Surrogate-model predictions

CuZn(110) on LaAlO3(10−10) (rhombohedral perovskite structure); surrogate r²SCAN+rVV10 (remark: this method failed a lab check: a work of adhesion's change between two substrates); work of separation 0.82 J/m²
I4/mmm ZrAl3(001) on P63/mmc Ti2InN(0001); surrogate r²SCAN+rVV10; work of separation 4.01 J/m²